SnNpCl6 (R-3, no. 148) was studied in ML-r2SCAN+rVV10, where its estimated bandgap energy equals 1.20 eV.